{"formula": "amorphous Ta49Si37Al14 oxide", "xc": "ML-r2SCAN+rVV10", "remark": "a learned potential made the glass", "formation energy per atom (E_form) [eV per atom]": -3.00}
{"formula": "intermetallic Li2AgGa", "sg": "F-43m, No. 216", "case": "(111) surface", "xc": "an ML model of the study of adsorption in HSE06 (starting from r2SCAN's structures)", "E_ads(H) from HSE06 [eV]": -0.16}